Surrogate-model predictions

Pm-3m MgAu(110) on Pm-3m YPd3(100)
functional: estimated r²SCAN+rVV10
work of separation W_sep: 2.8 J m⁻²

Au(111)–Sr-ended cubic perovskite-structured SrMoO3(001) interface
functional: estimated r²SCAN+rVV10
remark: this method has passed no lab check, and failed one on pairs that react
work of separation W_sep: 1.4 J m⁻²

rhombohedral LaCuO3(01-12) on a tetragonal Pd4S(100) substrate
functional: estimated r²SCAN+rVV10
work of separation W_sep: 2.5 J m⁻²

Ca(111)–SiC(11−20) (4H type) interface
functional: estimated r²SCAN+rVV10
remark: this method failed its lab check
work of separation W_sep: 2.5 J m⁻²

cubic LaSn3(110) on an orthorhombic Sb2S3(100) substrate
functional: estimated r²SCAN+rVV10
remark: this method failed a lab check: work of separation
work of separation W_sep: 0.8 J m⁻²

tetragonal CsAgO(100) on a cubic Rb2PtCl6(111) substrate
functional: estimated r²SCAN+rVV10
work of separation W_sep: 0.2 J m⁻²

cubic CsPbCl3(110) on a cubic La2O3(110) substrate
functional: estimated r²SCAN+rVV10
work of separation W_sep: 0.7 J m⁻²

tetragonal Ti5Si4(001) on a cubic RuGe(100) substrate
functional: estimated r²SCAN+rVV10
remark: this method failed a lab check: work of separation
work of separation W_sep: 4 J m⁻²

fluorite-type PrH2(111) on a rhombohedral RbLuO2(0001) substrate
functional: estimated r²SCAN+rVV10
remark: this method failed a lab check: work of separation
work of separation W_sep: 0.2 J m⁻²

Im-3m Fe(110) on I4/mcm Co2B(101)
functional: estimated r²SCAN+rVV10
work of separation W_sep: 4.3 J m⁻²

bcc V(111) on a fluorite-type NiSi2(111) substrate
functional: estimated r²SCAN+rVV10
work of separation W_sep: 4.4 J m⁻²

orthorhombic AgCu2PS4(010) on a hexagonal LaSeF(0001) substrate
functional: estimated r²SCAN+rVV10
work of separation W_sep: 0.5 J m⁻²